Estimated by a model fitted to DFT

SiC (P63mc), Cr migration by the vacancy mechanism, 4H, on C's site, paired with a vacancy of C, charge 0
functional: surrogate r2SCAN
migration barrier: 5.3 eV

Al2O3 (C2/m), Co migration by the interstitial mechanism, θ-phase, charge +1
functional: ML-estimated r2SCAN
migration barrier: 0.32 eV

diamond-cubic Si, Si-vacancy-assisted migration of Si-site As, charge state +2
functional: estimated r2SCAN
migration barrier: 1.57 eV